Task: estimate the ML-r2SCAN with HSE06 band edges result for a vanadium atom occupying a Mg lattice site in MgGeN2 in No. 33 (remark: further charges may be stable).
Answer: (0/+) level relative to the valence band maximum 3.1 eV

Task: estimate the ML-DFT (r2SCAN) result for the (010) surface plane of kroehnkite Na2Cu(SO4)2·2H2O (from the bulk band edges).
Answer: ionization energy 6.6 eV

Q: What does ML-hybrid DFT (HSE06) give for YB3O6 in No. 2?
A: The static ε_r is 7.

Task: estimate the ML-DFT (r2SCAN) result for amorphous Ta32Sr31Mg21Si16 oxide (remark: a learned potential made the glass).
Answer: predicted band gap E_g including band-tail states 4.1 eV

Task: estimate the ML-hybrid DFT (HSE06) result for NaSnBO3 in No. 173.
Answer: predicted band-gap energy 4.0 eV

Q: What does ML-r2SCAN+rVV10 with HSE06 band edges give for the Os(0001)/1L ZrS3 junction (remark: this method failed a lab check)?
A: The Schottky barrier height for electrons is 0.1 eV.

Task: estimate the ML-hybrid DFT (HSE06) result for TlSnHF6 in No. 1.
Answer: predicted band-gap energy 5.5 eV

Q: What does ML-r2SCAN on a learned potential's paths give for Zn vacancy hopping in Zn2TeO4 in No. 148 (ion charge: 2, path: the easiest)?
A: The activation barrier for hopping is 0.7 eV.

Q: What does ML-hybrid DFT (HSE06) give for KAu(SeO4)2 in No. 99?
A: The high-frequency dielectric constant is 3.0.

Task: estimate the ML-DFT (r2SCAN) result for SrMg2Al2N4 in No. 2 (remark: without LO-TO splitting).
Answer: ω_max(Γ) 782 cm⁻¹

Q: What does ML-DFT (r2SCAN) give for amorphous Nb63Te37 oxide (remark: a learned potential made the glass)?
A: The ε(0) is 26.

Q: What does ML-r2SCAN with HSE06 band edges give for GaN(0001) covered by Ti5Sn3 (remark: this method failed a lab check)?
A: The Schottky barrier height for electrons is 0.3 eV.